Machine-learning estimates, not calculations

The H-Te pair (H_i–Te_O) in α-quartz SiO2 was studied in ML-estimated HSE06 hybrid DFT, where its E_bind for Te_O^{•} + H_i^{•} -> (Te_O-H_i)^{••} (positive = bound) equals -0.53 eV.

Within estimated r2SCAN meta-GGA, diffusion of O-site P via O vacancies in Al2O3 (space group #167) (corundum, singly positive) is found to have a migration barrier of 2.74 eV.

Li on Hf's site next to Sn on Hf's site in monoclinic HfO2 (space group P21/c) was studied in ML-HSE06 hybrid DFT (remark: shallow levels aren't counted), where its acceptor ionization energy (-/0) equals 1.1 eV.